Machine-learning estimates, not calculations

1. R3m NiS(11-20) on Fm-3m ScS(100): ML-estimated r2SCAN+rVV10 W$_{sep}$ 1.59 J m⁻²
2. tetragonal TaP (101)/tetragonal Nb$_{4}$O$_{5}$ (201) interface: ML-estimated r2SCAN+rVV10 W$_{sep}$ 2.54 J m⁻²
3. orthorhombic NiB (010)/cubic Si (111) interface: ML-estimated r2SCAN+rVV10 (remark: this method failed a lab check: work of separation) W$_{sep}$ 2.52 J m⁻²
4. tetragonal MnIr (112)/orthorhombic RuP$_{2}$ (010) interface: ML-estimated r2SCAN+rVV10 (remark: this method failed a lab check: work of separation) W$_{sep}$ 3.22 J m⁻²